# Surrogate-model predictions for real and hypothetical materials (not calculations)

Calculations on Zn3Ni3Te2O12 in R3 with ML-r2SCANh (remark: without LO-TO splitting) yield a highest-frequency Γ mode without LO–TO splitting of 735 cm⁻¹.
Calculations on Te6As2P4Se2S in R-3m with ML-r2SCAN+rVV10 (remark: without LO-TO splitting) yield a highest-frequency Γ mode without LO–TO splitting of 378 cm⁻¹.
Calculations on LiFe(PO4)2 in Immm with ML-r2SCAN+U (remark: without LO-TO splitting) yield a highest-frequency Γ mode without LO–TO splitting of 1187 cm⁻¹.
Calculations on HgBe2Te3 in Cc with ML-r2SCAN+rVV10 (remark: without LO-TO splitting) yield a highest-frequency Γ mode without LO–TO splitting of 476 cm⁻¹.